A fitted model's guesses for materials that may not exist.

ML-r2SCAN+rVV10 shifted to the HSE06 gap run on Cs2ZrCl4F2 in C2/m finished: Abbe number = 35.8
ML-r²SCAN run on Bi6SO12 in I4/mcm, #140 finished: hole polaron mass = 3.67 m_e
ML-r²SCAN run on BSnAsO6 in P-31c finished: estimated least direct gap = 2.71 eV
ML-r²SCAN run on Al2RaSb2O7 in R32, #155 finished: electron polaron binding = 174 meV